{"formula": "Pnma Ru2Si(010) on Fm-3m SrF2(111)", "xc": "ML-r2SCAN+rVV10 with HSE06 band edges", "remark": "this method failed a lab check", "n-type Schottky barrier height [eV]": 3.3}
{"formula": "Ag1 O2 Yb1", "sg": "R-3m", "xc": "ML-r2SCAN", "remark": "without LO-TO splitting", "highest-frequency Γ mode without LO–TO splitting [cm^-1]": 594}
{"formula": "Dy2 Mg1 S4", "sg": "Cmc21", "xc": "ML-r2SCAN+rVV10", "remark": "without LO-TO splitting", "highest-frequency Γ mode without LO–TO splitting [cm^-1]": 379}
{"formula": "a-As13Sb13Te35S39", "xc": "ML-r2SCAN+D3", "remark": "a learned potential made the glass", "per-atom formation energy [eV/atom]": 0.0}
{"formula": "P1 Se1 Sn2", "sg": "R-3m", "case": "neutral vacant P site, at the P-rich extreme", "xc": "ML-r2SCAN+rVV10", "defect formation enthalpy ΔH_f [eV]": 0.9}
{"formula": "copper zinc germanium sulfide (Cu2ZnGeS4)", "sg": "I-4", "case": "Fe incorporated on the Zn sublattice", "xc": "ML-r2SCAN with HSE06 band edges", "remark": "further charges may be stable", "(+1/0) thermodynamic transition level above the valence band edge [eV]": 0.4}
{"formula": "amorphous 62.1SiO2·14.9Ta2O5·23TiO2", "xc": "ML-r2SCAN with HSE06's shift", "remark": "a learned potential made the glass; this method failed a lab check", "predicted band gap energy by the Tauc method [eV]": 4.7}
{"formula": "hexagonal Mg(0001) on a cubic InSb(100) substrate", "xc": "ML-r2SCAN+rVV10", "remark": "this method failed a lab check", "interface separation energy [J/m2]": 1.0}